Surrogate-model predictions

## monoclinic HfO2 [P21/c], P on Hf's site next to P on O's site
ML-DFT-HSE06 results
binding energy (isolated defects minus complex) for neutral defects: 4.12 eV

## 4H-SiC, Al substitutional on C neighboring an interstitial Ni atom
surrogate DFT-HSE06 results
binding energy (isolated defects minus complex) for EF at the CBM: 0.4 eV